Surrogate-model predictions for known or invented materials:

Task: estimate the ML-DFT-r2SCAN result for Al3Co2Ni15Ru4 (R3m).
Answer: bulk modulus 221 GPa

Task: estimate the ML-HSE06 on a learned potential's paths result for migration of the polonium interstitial in cubic Cd$_{4}$TePo$_{3}$ (P$\bar{4}$3m) (path: the easiest).
Answer: migration barrier 0.3 eV

Task: estimate the ML-DFT-r2SCAN result for the (12-2) surface of Zr9Ti7B2N13 (P2).
Answer: surface energy 1.7 J/m2

Task: estimate the ML-r²SCAN with HSE06 band edges result for Hg vacancy in Be2SiHg2Ge3As8 (P212121) (remark: further charges may be stable).
Answer: transition level above valence band (0/-1) 0.0 eV

Q: What does ML-DFT-r2SCAN give for triclinic Bi$_{2}$Sr$_{2}$O$_{5}$ (P$\bar{1}$)?
A: The mean electron effective mass is 1.1 m_e.

Q: What does ML-DFT-HSE06 give for monoclinic Fe$_{12}$V$_{5}$O$_{30}$P (C2)?
A: The electronic permittivity is 4.9.

Task: estimate the ML-r²SCAN+U result for Sr2Bi(PO4)3 (C2/c).
Answer: hole mass 6 m_e

Task: estimate the ML-r²SCAN with HSE06 band edges result for a film of Mo$_{2}$B on AlGaN$_{2}$(0001) (remark: this method failed a lab check).
Answer: electron barrier 1.5 eV